These calculated values have been blurred a little, so none is exact.

The approximate HSE06 hybrid DFT data give the Eb for neutral defects (isolated defects minus complex) for the (V_{O}–Hf_{Ge}) defect complex in α-quartz germanium dioxide as -0.81 eV.
For a system consisting of vacancy-assisted diffusion of substitutional As on N sites in AlN (aluminum nitride) (q=+1), the approximate r2SCAN meta-GGA upper limit on E_mig for 3D diffusion is about 4.90 eV.
Here the energy of the highest saddle point for an impurity jump for vacancy-assisted diffusion of substitutional N on O sites in MgO (magnesium oxide) (q=-1) is given by approximate r2SCAN meta-GGA as about 5.21 eV.
The approximate r2SCAN+rVV10 with HSE06 band edges number for the valence-band offset (BiTeI minus In2Se3-up) of the In2Se3-up/BiTeI vdW heterojunction (remark: this method failed a lab check: barrier for holes) is 0.5 eV.
Method: approximate r2SCAN (VASP, relaxed); property: E_seg relative to the bulk; structure: arsenic substituted for silicon at site 5 (next to 1 Ti and 4 Si) in atomic layer 1 of wide sample 6 of an amorphous Ti0.50Si0.50 contact on silicon; value: -0.61 eV.
Approximate r2SCAN meta-GGA puts the lowest energy found relative to the nearest-neighbour configuration for defects 4.56 Å apart in charge state +4 for the (Sn_{Zn}–Si_{Zn}) defect complex in ZnO (zinc oxide) (remark: Si_Zn–Sn_Zn(+4) may not be converged) at -0.59 eV.
For reference, the approximate r2SCAN+rVV10 work of separation W_sep for P42/nmc ZrO2(100) on P4/nmm SnO(001) is 0.48 J m⁻².
